Estimates for ideal, clean interfaces

Within ML-predicted r2SCAN+rVV10, P6₃/mmc PtSn(101̄0) deposited on Im3̄m Cr(111) is found to have a W_sep of 3.32 J/m2.

Within ML-predicted r2SCAN+rVV10, Fm3̄m NaCl(110) deposited on R3̄m Ba₃V₂O₈(011̄2) is found to have a W_sep of 0.87 J/m2.

Within ML-predicted r2SCAN+rVV10, P6₃/mmc Cr₂AlC(101̄0) deposited on I4̄ Ni₃P(110) is found to have a W_sep of 2.16 J/m2.

Within ML-predicted r2SCAN+rVV10, 6H SiC(0001)A on P21/m V2O5(001) is found to have a W_sep of 2.22 J/m2.

Fm-3m Rh2P(100) on I4/mmm Ba2HfS4(001) was studied in ML-predicted r2SCAN+rVV10 (remark: this method failed a lab check: work of separation), where its W_sep equals 1.68 J/m2.

Within ML-predicted r2SCAN+rVV10, Pm3̄m SrHg(111) deposited on Fm3̄m Ag(111) is found to have a W_sep of 1.54 J/m2.

Pm3̄m AuZn(110) deposited on Pnma SrCaSi(100) was studied in ML-predicted r2SCAN+rVV10 (remark: this method failed a lab check: work of separation), where its W_sep equals 1.96 J/m2.

Fm3̄m Ir(110) deposited on Pm3̄m ScPt(110) was studied in ML-predicted r2SCAN+rVV10, where its W_sep equals 4.56 J/m2.